These calculated values have been blurred a little, so none is exact.

The VBM of Hg₀.₅₆₂₅Cd₀.₄₃₇₅S relative to Hg₀.₁₈₇₅Cd₀.₈₁₂₅S obtained with approximate HSE06 + spin-orbit coupling for the interface of HgCdS (Hg content 56.25%) with HgCdS (Hg content 18.75%) on InP(001) is about 0.3 eV.
Evaluating the VBM of SrSnO₃ relative to KTa₀.₂₅Nb₀.₇₅O₃ for the interface of SrSnO₃ with KTa₀.₂₅Nb₀.₇₅O₃ on KTa₀.₂₅Nb₀.₇₅O₃(001) with approximate dielectric-dependent hybrid + spin-orbit coupling gives -0.69 eV.
Next is the interface of InAlP (In content 93.75%) with InGaP (In content 81.25%) on InP(001), where approximate HSE06 + spin-orbit coupling puts the VBM of In₀.₉₃₇₅Al₀.₀₆₂₅P relative to In₀.₈₁₂₅Ga₀.₁₈₇₅P at about -0.30 eV.
Our approximate HSE06 + spin-orbit coupling estimate of the VBM of CdS₀.₅Se₀.₅ relative to AlAs₀.₁₈₇₅P₀.₂₅Sb₀.₅₆₂₅ for CdS0.5Se0.5/AlAs0.1875P0.25Sb0.5625 on InP(110) is about -1.22 eV.
We report the approximate HSE06 + spin-orbit coupling VBM of In₀.₁₈₇₅Al₀.₅₆₂₅Ga₀.₂₅P relative to AlAs₀.₅₆₂₅P₀.₄₃₇₅ for the interface of In₀.₁₈₇₅Al₀.₅₆₂₅Ga₀.₂₅P with AlAsP (P content 43.75%) on AlAs₀.₄₃₇₅P₀.₅₆₂₅(001) as about -0.2 eV.
With approximate HSE06 + spin-orbit coupling, the VBM of AlP relative to Si₀.₀₃₁₂₅Ge₀.₉₆₈₇₅ for the interface of AlP with SiGe (Ge content 96.875%) on ZnS₀.₅Se₀.₅(110) is -1.7 eV.
Estimated VBM of GaAs₀.₅P₀.₅ relative to GaAs for GaAs0.5P0.5/GaAs on GaAs(001) (approximate HSE06 + spin-orbit coupling): -0.15 eV.
For the VBM of CdSe₀.₂₅Te₀.₇₅ relative to InSb of the interface of CdSeTe (Te content 75%) with InSb on InSb(110), approximate HSE06 + spin-orbit coupling yields about -0.8 eV.
The approximate HSE06 + spin-orbit coupling functional places the VBM of CdS₀.₉₃₇₅Se₀.₀₆₂₅ relative to Cd₀.₅₆₂₅Mg₀.₄₃₇₅S for the interface of CdSSe (Se content 6.25%) with CdMgS (Cd content 56.25%) on CdS₀.₉₃₇₅Se₀.₀₆₂₅(001) at 0.2 eV.
With exchange and correlation described by approximate HSE06 + spin-orbit coupling, the VBM of Al₀.₈₇₅Ga₀.₁₂₅As relative to GaAs for the interface of AlGaAs (Al content 87.5%) with GaAs on Al₀.₈₇₅Ga₀.₁₂₅As(001) is -0.48 eV.
Based on approximate HSE06 + spin-orbit coupling, the VBM of InAs₀.₆₈₇₅Sb₀.₃₁₂₅ relative to In₀.₉₃₇₅Al₀.₀₆₂₅As for the interface of InAsSb (Sb content 31.25%) with InAlAs (In content 93.75%) on GaSb(001) (remark: a layer has next to no gap) is estimated at 0.4 eV.
For the interface of InGaAs (In content 31.25%) with InAlP (In content 75%) on In₀.₉₃₇₅Ga₀.₀₆₂₅P(001), the VBM of In₀.₃₁₂₅Ga₀.₆₈₇₅As relative to In₀.₇₅Al₀.₂₅P at the approximate HSE06 + spin-orbit coupling level of theory is about 0.50 eV.
Density functional theory with approximate HSE06 + spin-orbit coupling puts the VBM of Zn₀.₆₂₅Mg₀.₃₇₅S₀.₅Se₀.₅ relative to GaAs for the interface of Zn₀.₆₂₅Mg₀.₃₇₅S₀.₅Se₀.₅ with GaAs on GaAs(110) at about -1.8 eV.
Approximate HSE06 + spin-orbit coupling | the interface of CdTe with Hg₀.₅₆₂₅Zn₀.₁₂₅Mg₀.₃₁₂₅Te on CdTe(001) | VBM of CdTe relative to Hg₀.₅₆₂₅Zn₀.₁₂₅Mg₀.₃₁₂₅Te | -0.18 eV
